Machine-learning estimates, not calculations

film of tetragonal Sn(100) on rhombohedral AgScO2(01-12) by surrogate r2SCAN+rVV10 (remark: this method failed a lab check: work of separation) → work of separation 0.7 J/m²
P-6m2 MoP(10-10) on P42/mnm SnO2(110) by surrogate r2SCAN+rVV10 (remark: this method failed a lab check: work of separation) → work of separation 1.9 J/m²